Machine-learning estimates, not calculations

alpha-Al2O3 [R-3c], Fe substituting for Al next to interstitial Na
functional: ML-HSE06
charge-conserving binding energy for Fe_Al(0) + Na_i(+1) → Fe_Al–Na_i(+1): 0.15 eV

polar orthorhombic HfO2, Lu in place of one Hf atom paired with Sc replacing a Hf atom
functional: ML-estimated HSE06
reaction energy gain for Lu_Hf(0) + Sc_Hf(0) → Lu_Hf–Sc_Hf(0): 0.83 eV